Machine-learning estimates, not calculations

Task: estimate the ML-HSE06 result for the In–Be complex (In_Hf–Be_i) in monoclinic hafnia (P2_1/c).
Answer: E_bind (energy released on pairing) for neutral pair from neutral constituents 3.81 eV

Q: What does ML-HSE06 give for Ba on Y's site next to Ca on Y's site in cubic Y2O3 (Ia-3)?
A: The E_bind (energy released on pairing) for (Ba_Y-Ca_Y)[2-] from Ba_Y[-] + Ca_Y[-] is -0.15 eV.